ML-r²SCAN+rVV10 gives the (113) facet of triclinic AlGa3Zn (P-1) a surface energy γ of 0.74 J m-2.
ML-r2SCAN predicts that amorphous Al75Si19Ta6 oxide (remark: a learned potential made the glass) has an estimated energy gap including band tails of 4.18 eV.